Rough figures, taken from calculations and perturbed at random.

For the YScO3/LaSc0.25Al0.75O3 heterojunction on a (001) YScO3 substrate, the valence band offset (YScO3 relative to LaAl0.75Sc0.25O3) at the approximate dielectric-dependent hybrid + SOC level of theory is about 0.08 eV.
The table lists the approximate HSE06 + SOC valence band offset (In0.1875Al0.25Ga0.5625As relative to In0.1875Al0.625Ga0.1875P) for the In0.1875Al0.25Ga0.5625As/In0.1875Al0.625Ga0.1875P heterojunction on a (001) GaAs substrate as about 0.59 eV.
Checked the approximate HSE06 + SOC valence band offset (In0.375Al0.5625Ga0.0625As relative to In0.9375Ga0.0625As0.375P0.625) for the In0.375Al0.5625Ga0.0625As/In0.9375Ga0.0625As0.375P0.625 heterojunction on a (001) InP substrate and got -0.10 eV.
Estimated valence band offset (In0.375Al0.625As0.75P0.25 relative to InP) for the In0.375Al0.625As0.75P0.25/InP heterojunction on a (110) AlAs0.625Sb0.375 substrate (approximate HSE06 + SOC): about 0.04 eV.
The approximate dielectric-dependent hybrid + SOC valence band offset (β-Ga2O3 relative to β-Al0.5In0.25Ga1.25O3) for β-Ga2O3/β-Al0.5In0.25Ga1.25O3 on β-Al0.5In0.25Ga1.25O3(001) (remark: this method failed a lab check: barrier for holes) is 0.14 eV.
Note that the approximate HSE06 + SOC valence band offset (InP relative to ZnS0.3125Te0.6875) for InP/ZnS0.3125Te0.6875 on InP(110) is about 0.11 eV.
For the β-Ga2O3/β-AlGaO3 heterojunction on a (010) β-Al0.5Ga1.5O3 substrate (remark: this method failed a lab check: barrier for holes), we find the approximate dielectric-dependent hybrid + SOC valence band offset (β-Ga2O3 relative to β-AlGaO3) to be about 0.0 eV.
Our approximate HSE06 + SOC estimate of the valence band offset (Al0.5Ga0.5N relative to Al0.625Ga0.375N) for Al0.5Ga0.5N/Al0.625Ga0.375N on AlN(0001) (remark: this method failed a lab check: barrier for holes) is 0.04 eV.
Method: approximate HSE06 + SOC; property: valence band offset (InAs0.4375P0.5625 relative to In0.625Ga0.375As); structure: the InP0.5625As0.4375/Ga0.375In0.625As heterojunction on a (001) InP substrate; value: -0.19 eV.
The valence band offset (LaScO3 relative to SrHf0.75Ge0.25O3) for the LaScO3/SrGe0.25Hf0.75O3 heterojunction on a (001) SrHf0.75Ge0.25O3 substrate, according to approximate dielectric-dependent hybrid + SOC, is about 0.35 eV.
The approximate HSE06 + SOC number for the valence band offset (Hg0.3125Zn0.6875Se relative to Zn0.75Mg0.25S0.3125Te0.6875) of the Zn0.6875Hg0.3125Se/Zn0.75Mg0.25S0.3125Te0.6875 heterojunction on a (001) InP substrate is about -0.27 eV.
Approximate HSE06 + SOC valence band offset (GaAs relative to Zn0.8125Mg0.1875S0.4375Se0.5625) for GaAs/Zn0.8125Mg0.1875S0.4375Se0.5625 on GaAs(110): 1.4 eV.
What does approximate HSE06 + SOC give for the valence band offset (In0.3125Al0.6875As0.375P0.625 relative to AlAs) of the In0.3125Al0.6875As0.375P0.625/AlAs heterojunction on a (001) GaAs substrate? about 0.00 eV.
The valence band offset (InP0.5625Sb0.4375 relative to Cd0.125Mg0.875Se0.5625Te0.4375) for InP0.5625Sb0.4375/Cd0.125Mg0.875Se0.5625Te0.4375 on InAs(110), according to approximate HSE06 + SOC, is 1.43 eV.
